Estimates, from a fitted model

For each compound: ML-estimated index of refraction; ML-estimated shear modulus [gigapascals]; ML-estimated point of fusion [K]; ML-estimated bulk modulus [GPa]; ML-estimated enthalpy of formation ΔH_f [eV/atom]
Cu(HS)2: 2.28 15 629 31 -0.22
BeSnP2: 3.18 52 1393 80 -0.28
RhPO4: 2.17 60 1306 90 -1.79
H12In2NiO14S2: 1.61 19 768 38 -1.26
Pr2Ga4O9: 1.96 69 1933 160 -2.79
Sr3Ga2Ge3O12: 1.80 65 1804 120 -2.58
monoclinic K2CaS2O8 (#15): 1.53 20 1118 40 -2.30
TlVH2O3: 2.05 20 836 36 -1.51